- CsAg2MnBr5 [I4/mcm]: ML-r²SCAN+U+rVV10 shifted to the HSE06 gap refractive index n in the crystallographic c direction at λ = 589 nm 2.01
- hexagonal ordered Cs2.5Rb0.5Bi [P-6m2]: ML-r²SCAN+rVV10 shifted to the HSE06 gap refractive index n in the crystallographic c direction at λ = 589 nm 2.46
- RbTlGe2Pd2O8 [P-1]: ML-r²SCAN shifted to the HSE06 gap refractive index n in the crystallographic c direction at λ = 589 nm 2.08
- orthorhombic Na2SrCl4 [Cmc21]: ML-r²SCAN shifted to the HSE06 gap refractive index n in the crystallographic c direction at λ = 589 nm 1.64
- NaCuPO4 [Cmce]: ML-r²SCAN shifted to the HSE06 gap refractive index n in the crystallographic c direction at λ = 589 nm 1.71
- rhombohedral yttrium selenate [R-3c]: ML-r²SCAN shifted to the HSE06 gap refractive index n in the crystallographic c direction at λ = 589 nm 1.59
- triclinic CsRbZr2Ag2Se6 [P-1]: ML-r²SCAN+rVV10 shifted to the HSE06 gap refractive index n in the crystallographic c direction at λ = 589 nm 3.10
- rhombohedral Nd4Si3S12 [R3c]: ML-r²SCAN shifted to the HSE06 gap refractive index n in the crystallographic c direction at λ = 589 nm 2.59
- NaNbO3 [Cmcm]: ML-r²SCAN shifted to the HSE06 gap refractive index n in the crystallographic c direction at λ = 589 nm 2.30
- KSb2S4 [Imm2]: ML-r²SCAN shifted to the HSE06 gap refractive index n in the crystallographic c direction at λ = 589 nm 3.02
- monoclinic ScS2 [P21/c]: ML-r²SCAN shifted to the HSE06 gap refractive index n in the crystallographic c direction at λ = 589 nm 3.62
- orthorhombic Na2Ag2SiSe4 [Immm]: ML-r²SCAN+rVV10 shifted to the HSE06 gap refractive index n in the crystallographic c direction at λ = 589 nm 2.66
- rhombohedral Cs2Hf(BO3)2 [R-3m]: ML-r²SCAN+rVV10 shifted to the HSE06 gap refractive index n in the crystallographic c direction at λ = 589 nm 1.72
- tetragonal Si16BC14N [I-42m]: ML-r²SCAN shifted to the HSE06 gap refractive index n in the crystallographic c direction at λ = 589 nm 2.63
- tetragonal Sc2SO6 [P42/mnm]: ML-r²SCAN shifted to the HSE06 gap refractive index n in the crystallographic c direction at λ = 589 nm 2.02
- NaMgGaF6 [P-31c]: ML-r²SCAN shifted to the HSE06 gap refractive index n in the crystallographic c direction at λ = 589 nm 1.38
- monoclinic Cs2LiRh3F12 [P21/c]: ML-r²SCAN shifted to the HSE06 gap refractive index n in the crystallographic c direction at λ = 589 nm 1.76
- hexagonal HfSiS4 [P-6m2]: ML-r²SCAN+rVV10 shifted to the HSE06 gap refractive index n in the crystallographic c direction at λ = 589 nm 2.54
- rhombohedral In3SSe3Cl [R3m]: ML-r²SCAN+rVV10 shifted to the HSE06 gap refractive index n in the crystallographic c direction at λ = 589 nm 2.72
- Ce5Ag5Se2S3N5 [P21/c]: ML-r²SCAN shifted to the HSE06 gap refractive index n in the crystallographic c direction at λ = 589 nm 3.92
- Cs2ThSiMo5O18 [P-42m]: ML-r²SCAN shifted to the HSE06 gap refractive index n in the crystallographic c direction at λ = 589 nm 2.09
- trigonal bismuth selenoiodide [P3m1]: ML-r²SCAN+rVV10 shifted to the HSE06 gap refractive index n in the crystallographic c direction at λ = 589 nm 3.51
- GaS [Pnnm]: ML-r²SCAN shifted to the HSE06 gap refractive index n in the crystallographic c direction at λ = 589 nm 2.83
- hexagonal V2Co3O8 [P63mc]: ML-r²SCAN+U shifted to the HSE06 gap refractive index n in the crystallographic c direction at λ = 589 nm 2.40
- KHgTe [Immm]: ML-r²SCAN+rVV10 shifted to the HSE06 gap refractive index n in the crystallographic c direction at λ = 589 nm 2.95
- orthorhombic SrMnO2I [Cmcm]: ML-r²SCAN+U+rVV10 shifted to the HSE06 gap refractive index n in the crystallographic c direction at λ = 589 nm 2.13
- triclinic Cs6Bi4O9 [P-1]: ML-r²SCAN shifted to the HSE06 gap refractive index n in the crystallographic c direction at λ = 589 nm 1.97
- rhombohedral K3Lu3NpS8 [R-3m]: ML-r²SCAN+rVV10 shifted to the HSE06 gap refractive index n in the crystallographic c direction at λ = 589 nm 2.04
- orthorhombic calcium ferrite [Pbcm]: ML-r²SCAN+U shifted to the HSE06 gap refractive index n in the crystallographic c direction at λ = 589 nm 2.29
- rhombohedral Cs6PbBr8 [R-3]: ML-r²SCAN+rVV10 shifted to the HSE06 gap refractive index n in the crystallographic c direction at λ = 589 nm 1.81
- orthorhombic Li2Fe3O5 [Cmcm]: ML-r²SCAN+U+rVV10 shifted to the HSE06 gap refractive index n in the crystallographic c direction at λ = 589 nm 2.43
- orthorhombic Zn5H9DyN2O8 [C2221]: ML-r²SCAN+rVV10 shifted to the HSE06 gap refractive index n in the crystallographic c direction at λ = 589 nm 1.71